Machine-learning estimates for known or invented materials (not calculations)

Pm-3m SrMg(110) on Pnma GdGaO3(001) was studied in ML-r2SCAN+rVV10 with HSE06 band edges (remark: this method failed a lab check; 4f levels left out), where its electron Schottky barrier equals 1.79 eV.

Fe(110)/zinc-blende BN(110) was studied in ML-r2SCAN+rVV10 with HSE06 band edges (remark: this method failed a lab check), where its electron Schottky barrier equals 3.03 eV.

Within ML-r2SCAN+rVV10 with HSE06 band edges, Fm-3m Cu(110) on P21/m ZrSe3(001) (remark: this method failed a lab check) is found to have an electron Schottky barrier of 0.16 eV.

Within ML-r2SCAN+rVV10 with HSE06 band edges, HfGe₂(010)/InF₃(0001) (remark: this method failed a lab check) is found to have an electron Schottky barrier of 0.33 eV.

Within ML-r2SCAN+rVV10 with HSE06 band edges, Pm-3m NbRh3(100) on I4/m CsAgO(101) (remark: this method failed a lab check) is found to have an electron Schottky barrier of 0.46 eV.

P21/m MoTe2(001) on R-3m SrZrN2(10-14) was studied in ML-r2SCAN+rVV10 with HSE06 band edges (remark: this method failed a lab check), where its electron Schottky barrier equals 0.78 eV.

Within ML-r2SCAN+rVV10 with HSE06 band edges, Re(0001)/trigonal Si₃N₄(101̄0) (remark: this method failed a lab check) is found to have an electron Schottky barrier of 3.97 eV.

Within ML-r2SCAN+rVV10 with HSE06 band edges, W₂C(101)/Ba₃MgNb₂O₉(112̄0) (remark: this method failed a lab check) is found to have an electron Schottky barrier of 0.33 eV.

R-3m PdCoO2(0001) on Pnma Sr2Si(001) was studied in ML-r2SCAN+rVV10 with HSE06 band edges (remark: this method failed a lab check), where its electron Schottky barrier equals 0.51 eV.

Within ML-r2SCAN+rVV10 with HSE06 band edges, Hf(0001)/CdP₂(100) (remark: this method failed a lab check) is found to have an electron Schottky barrier of 0.93 eV.

Within ML-r2SCAN+rVV10 with HSE06 band edges, Pbcn Mo2C(010) on R-3c LaAlO3(11-20) (remark: this method failed a lab check) is found to have an electron Schottky barrier of 1.29 eV.

I4/mcm Fe2B(001) on P63/mmc BaAgP(10-10) was studied in ML-r2SCAN+rVV10 with HSE06 band edges (remark: this method failed a lab check), where its electron Schottky barrier equals 0.68 eV.